Estimates, from a fitted model

For each compound: ML-estimated enthalpy of formation ΔH_f [eV/atom]; ML-estimated Young's modulus [GPa]; ML-estimated thermal conductivity [W/(m K)]; ML-estimated incompressibility [gigapascals]; ML-estimated hardness [GPa]
CsMn2 = 0.18 22.4 2.10 17.2 1.6
Ba4GeIn4Se12 = -1.3 43.5 0.60 32.8 2.2
intermetallic Hf3Fe6Cu2Ag3 = -0.09 163 12.4 136 4.7
CsAu4Se3Br3Cl4 = -0.50 17.7 0.346 15.5 0.77
K2Y2BSF15 = -3.3 30.0 1.05 25.0 1.9
P3CN2F13 = -2.3 15.4 1.42 11.3 1.6
gallium hydride (GaH3) = 0.17 19.5 6.0 8.8 1.8
intermetallic Mg2Fe = 0.03 81 18.9 61 2.7
aluminum iodide (AlI) = -0.49 26.7 1.79 17.5 0.9
intermetallic BaBi = -1.0 41.1 3.83 29.9 1.1
sodium holmium fluoride (Na3HoF6) = -3.6 61 2.56 46.0 1.8
Li(NaO)2 = -1.6 82 4.56 56 2.3
calcium palladium chloride (CaPdCl4) [#60] = -1.6 25.7 1.52 23.4 1.4
Dy5Sb3 = -1.1 97 5.8 69 3.0
tantalum rhodium selenide (Ta3RhSe6) = -0.9 108 2.15 87 4.1
intermetallic BaTl2 = -0.42 43.6 2.13 30.3 1.0
cesium phosphide (Cs3P7) = -0.52 14.9 1.06 11.5 1.6
intermetallic NaHg3 [#194] = -0.24 22.2 28.1 26.6 0.53
bismuth samarium rhenium oxide (Bi12.5Sm2.67ReO23.33) [#225] = -1.7 88 1.06 75 4.1
barium aluminum sulfide (BaAl2S4) = -1.8 53 1.95 37.6 2.4
intermetallic HfPt2 = -1.1 195 16.0 209 4.1
NbGa2 = -0.32 204 15.7 130 5.5
Mg5Ni2 = -0.11 78 46.5 60 3.3
intermetallic YTi3Mo9 = -0.05 186 41.3 199 6.8